Estimates from a network trained on simulations for possibly hypothetical materials.

We ran ML-r2SCAN on tetragonal Co₅CuN₄ (P4/mmm) and found that its estimated E_g is 0.00 eV. When the orthorhombic Al₂CdCsAs₃(010) surface (Ama2) is calculated with ML-r2SCAN, the ionization potential is 3.14 eV.